Ag₀.₅Na₀.₅SbO₃/BaTi₀.₅Sn₀.₅O₃ heterostructure, pseudomorphic on BaTi₀.₇₅Ge₀.₂₅O₃(001) / an ML model of a dielectric-dependent hybrid with spin–orbit coupling (remark: this method failed a lab check) / hole barrier from the first layer into the second: 0.73 eV
SrAgSn3 (space group I4mm) / ML-r²SCAN / bulk modulus: 50.4 GPa
Ca₆Ni₆P₁₇ (space group I-43m, no. 217) / ML-r²SCAN / bulk modulus: 91 GPa
C₈H₁₈O₁₂U (space group P-1, no. 2), uranium-on-hydrogen antisite defect / ML-HSE06 (remark: further charges may be stable) / transition level above valence band (0/-1): 4.17 eV
C₉H₆FeO₈ (space group P-1, no. 2), hydrogen-on-iron antisite defect / ML-r2SCAN+rVV10 with HSE06 band edges (remark: further charges may be stable) / transition level above valence band (+1/0): 0.93 eV
Zr₃Al₂Ga₂Co₂Pt(131) (space group Cmmm, no. 65) / ML-r²SCAN / work function: 4.19 eV
CH₈BLiN₂O (space group C2/c, no. 15) / ML-HSE06 / predicted band gap: 6.90 eV
Ti3Ir on 6H-SiC(0001) / ML-r2SCAN with HSE06 band edges (remark: this method failed a lab check) / electron barrier: 0.61 eV
Ba₆Al₂₁Ni₂Ag (space group P6₃mc, no. 186) / ML-r²SCAN / bulk modulus: 56 GPa
1L WSi₂N₄ contacted by Ni (111) / ML-r2SCAN+rVV10 with HSE06 band edges (remark: this method failed a lab check) / electron barrier: 0.78 eV
Ge₂₀Sb₇Se₇₃ glass / ML-r2SCAN+D3 (remark: a learned potential made the glass) / formation energy: -0.13 eV/atom
AlSbRuPb (space group P6₃/mmc, no. 194) / ML-r²SCAN / bulk modulus: 77 GPa
amorphous Si44Ga5Se21Te30 / ML-HSE06 (remark: a learned potential made the glass) / predicted gap without tail states: 1.95 eV
CsKSnSeS₂ (space group C2/m, no. 12) / ML-HSE06 / predicted band gap: 3.02 eV
Fe₃₄Co₁₇Si₂₀P₂₉ glass / ML-r²SCAN (remark: a learned potential made the glass) / formation energy: -0.17 eV/atom
Mg3Zr3Ga2Hg2Se10 (space group P63/mmc) / ML-HSE06, on the structure from r2SCAN / electronic permittivity in HSE06: 8.4